Machine-learning estimates, not calculations

With ML-HSE06, we obtain for the Li interstitial with Ge occupying one Si site as its nearest neighbour in α-quartz SiO2 a binding energy (positive if they attract) (Fermi level at the conduction band's bottom) of 2.07 eV. Calculations on the Be_Ga-Sc_Ga pair in β-Ga2O3 with ML-estimated HSE06 yield a binding energy when E_F lies at the host's own trapped hole's level of 0.15 eV. Calculations on Te substituting for As next to a F atom at an interstitial site in zinc-blende GaAs in F-43m with ML-estimated HSE06 yield a fixed-charge binding energy (q = 0) of 0.44 eV. With ML-HSE06, we obtain for a nearest-neighbor pair of interstitial O and Ca substituting for Al in alpha-Al2O3 in R-3c a neutral complex dissociation energy of 1.56 eV. Calculations on interstitial Cl directly beside Zr on the In sublattice in bixbyite In2O3 with ML-estimated HSE06 yield a fixed-charge binding energy (q = +2) of -0.17 eV. Calculations on Lu at a site normally held by Hf in the first coordination shell of Se at a site normally held by O in ferroelectric orthorhombic HfO2 with ML-predicted HSE06 yield an energy released by the reaction Lu_Hf(-1) + Se_O(-1) → Lu_Hf–Se_O(-2) of 0.05 eV. With ML-estimated HSE06, we obtain for a single F interstitial adjacent to the Zr_Zn substitutional defect in zinc-blende ZnTe a binding energy of the complex formed via Zr_Zn(0) + F_i(-1) → Zr_Zn–F_i(-1) of 0.32 eV. Calculations on Nb substituting for Zn and La occupying one Zn site on neighbouring sites in wurtzite ZnO with ML-estimated HSE06 yield a fixed-charge binding energy for La_Zn(+1) + Nb_Zn(+1) → La_Zn–Nb_Zn(+2) of -0.3 eV. Calculations on one Y atom in place of a host Si atom adjacent to N occupying one O site in sinoite (Si2N2O) with ML-HSE06 yield a binding energy (positive if they attract) (N_O(0) + Y_Si(+1) → N_O–Y_Si(+1)) of 1.55 eV. With surrogate HSE06, we obtain for one Al atom in place of a host Si atom in the first coordination shell of a single Bi atom replacing Si in diamond cubic Si a binding energy with pair and constituents neutral of 1.78 eV. With surrogate HSE06, we obtain for the Ga_Zr-O_i complex in m-ZrO2 a binding energy (positive if they attract) (between neutral defects) of 1.12 eV. Calculations on a nearest-neighbor pair of Zn replacing an In atom and Ta substituting for In in cubic InP in F-43m with estimated HSE06 yield an equilibrium binding energy at the conduction band's bottom of 0.17 eV.